Compound & Space group & Case & Theory & Remark & Result \\
\hline
non-crystalline Ga$_{26}$Ge$_{29}$Se$_{35}$S$_{10}$ & - & - & ML-r²SCAN+rVV10 & a learned potential made the glass & Young's modulus of elasticity 48.0 GPa \\
YCu5 & P6/mmm & (11-21) surface & ML-r2SCAN & - & workfunction 3.91 eV \\
GdAsCu$_2$O$_2$S$_2$ & P4mm & - & ML-r2SCAN & - & conduction-band effective mass 0.39 mₑ \\
SnCa$_5$Te$_6$ & C2/m & - & ML-r²SCAN+rVV10 & - & effective hole mass 1.50 mₑ \\
Ag$_3$K$_4$I$_{10}$ & I4/mmm & - & ML-r²SCAN+rVV10 & - & unscreened plasma frequency 2.63 eV \\
ordered GaSb$_{0.125}$As$_{0.875}$ & R3m & - & ML-HSE06 & - & predicted electronic band gap 0.75 eV \\
Ag(111)/ZnTiO$_3$(0001) interface & - & - & ML-r²SCAN+rVV10 & this method failed a lab check & interfacial cleavage energy 0.95 J/m2 \\
Sc$_9$ThHf$_9$N$_{13}$ & Pmmn & - & ML-r2SCAN & - & electron-phonon resistivity at 300 K 44.4 micro-ohm cm \\
non-crystalline Si$_{35}$Se$_{65}$ & - & - & an ML model of a learned potential & - & density 3.00 g/cm³ \\
non-crystalline 57.7ZnO–22.7In$_2$O$_3$–19.6WO$_3$ (mol%) & - & - & ML-r²SCAN+rVV10 & a learned potential made the glass & density 6.53 g/cm³ \\
RuAgH$_2$Cl$_8$ & P$\bar{1}$ & - & ML-r2SCAN & - & ΔE$_f$ -0.66 eV per atom \\
CdSe/Al0.375Ga0.625As0.5625Sb0.4375 on InAs(001) & - & - & ML-HSE06 + spin-orbit coupling & this method failed a lab check & conduction band lineup (Al$_{0.375}$Ga$_{0.625}$As$_{0.5625}$Sb$_{0.4375}$ measured from CdSe) 0.63 eV \\
non-crystalline 93SiO$_2$–7MgO (mol%) & - & - & an ML model of a learned potential & - & density 2.21 g/cm³ \\
a-Si$_{32}$Ge$_6$Ta$_{62}$ & - & - & ML-r²SCAN+rVV10 & a learned potential made the glass & Young's modulus of elasticity 198 GPa \\
C$_{13}$H$_{22}$SSi$_2$ & P$\bar{1}$ & - & ML-r²SCAN and r²SCAN+rVV10 & - & static ε$_r$ 3.72 \\
TaNi$_6$O$_{12}$ & R$\bar{3}$ & (0001) surface & ML-r2SCAN & - & specific surface energy 0.87 J/m2 \\
AgMg(110)/InTaO$_4$(010) interface & - & - & ML-r²SCAN+rVV10 & this method failed a lab check & interfacial cleavage energy 1.61 J/m2 \\
Cr$_2$YP$_4$SO$_{18}$ & P$\bar{3}$1c & - & ML-r²SCAN+U & - & K$_0$ 72 GPa \\
YB$_2$SbS$_3$O$_3$ & Pna2$_1$ & - & ML-r2SCAN & - & conduction-band effective mass 1.18 mₑ \\
MgF$_2$(110) [P4$_2$/mnm] on top of HoS(100) [Fm$\bar{3}$m] & - & - & ML-r²SCAN+rVV10 & this method failed a lab check & work of separation (WoS) 0.83 J/m2 \\
bilayer Cr$_3$Se$_4$ & - & - & ML-r²SCAN+rVV10 & this method failed a lab check & reversible work of separation per unit interface area 0.368 J/m2 \\
MoTaO$_4$ & P2/c & - & ML-GW (G₀W₀@r²SCAN) & - & predicted electronic band gap 1.99 eV \\
Ge$_7$Sn channel with an a-Ti$_{0.7}$Si$_{0.3}$O$_2$ dielectric & - & - & ML-r²SCAN with hybrid band edges & a learned potential made the glass; this method failed a lab check & electron tunneling barrier 1.98 eV \\
PtS$_2$ monolayer in contact with Ni(110) & - & - & ML-r²SCAN+rVV10 & - & unrelaxed work of separation W$_{sep}$ 2.26 J/m2 \\
a-W$_{52}$In$_{42}$Y$_6$ & - & - & ML-r2SCAN & a learned potential made the glass & density 12.31 g/cm³ \\
non-crystalline Sr$_{0.93}$La$_{0.07}$O$_{0.18}$N$_{0.57}$ & - & - & ML-r2SCAN & a learned potential made the glass & low-frequency dielectric constant 16.2 \\
Ta(110)/α-silicon nitride-type Si$_3$N$_4$(0001) interface & - & - & ML-r²SCAN+rVV10 & this method failed a lab check & interfacial cleavage energy 3.33 J/m2 \\
interface between LaSi and AlAs(110) & - & - & ML-r2SCAN & - & interfacial energy -0.40 J/m2 \\
Pd$_8$Ga$_8$La$_3$Sr$_3$ & I$\bar{4}$3m & - & ML-r2SCAN & - & electron-phonon resistivity at 300 K 86 micro-ohm cm \\
Mn$_2$Co$_4$Na$_2$Si$_4$O$_{15}$ & Imm2 & - & ML-r²SCAN+U & without LO-TO splitting & highest-frequency Γ mode without LO–TO splitting 1047 cm^-1 \\
interface between WNi$_4$ and ZnO(0001) & - & - & ML-r²SCAN with HSE06 band edges & this method failed a lab check & electron injection barrier 0.15 eV \\
As$_2$S & R$\bar{3}$m & (10$\bar{1}$4) surface & ML-r²SCAN+rVV10 & - & workfunction 4.75 eV \\